Machine-learning estimates, not calculations

crystal  symmetry  case  functional  result
2H-WSe2  P63/mmc  Cu on W's site next to Mo on W's site  ML-HSE06  complex binding energy for (Cu_{W}-Mo_{W})^{×} formed from Cu_{W}^{×} + Mo_{W}^{×} (isolated defects minus complex) -0.01 eV
hafnium zirconium oxide HfZrO4  Pc  substitutional silicon on the hafnium site neighboring interstitial cobalt (Si_{Hf}–Co_{i}), long-range-ordered alloy  surrogate HSE06  complex binding energy for Fermi energy at mid-gap (isolated defects minus complex) 1.07 eV
C  Fd-3m  substitutional silicon neighboring interstitial copper (Si_{C}–Cu_{i})  surrogate HSE06  complex binding energy for (Si_{C}-Cu_{i})^{•} formed from Si_{C}^{×} + Cu_{i}^{•} (isolated defects minus complex) 0.09 eV
rutile SnO2  -  substitutional carbon on the oxygen site neighboring substitutional magnesium on the tin site (CO–MgSn)  ML-estimated HSE06  complex binding energy for neutral defects (isolated defects minus complex) 5.79 eV
beta-Ga2O3  C2/m  substitutional indium on the gallium site neighboring substitutional manganese on the gallium site (InGa–MnGa)  ML-HSE06  complex binding energy for (In_{Ga}-Mn_{Ga})^{•} formed from In_{Ga}^{×} + Mn_{Ga}^{•} (isolated defects minus complex) 0.03 eV
wurtzite ZnO  P63mc  Cu on Zn's site next to interstitial vanadium (V, which isn't a vacancy)  ML-HSE06  complex binding energy for neutral defects (isolated defects minus complex) 1.08 eV
monoclinic HfO2  P21/c  substitutional lithium on the hafnium site neighboring substitutional magnesium on the hafnium site (LiHf–MgHf)  ML-HSE06  complex binding energy for neutral defects (isolated defects minus complex) 1.12 eV
zinc-blende ZnSe  -  substitutional zirconium on the zinc site neighboring a missing selenium atom (ZrZn–VSe)  ML-predicted HSE06  complex binding energy for neutral defects (isolated defects minus complex) 1.47 eV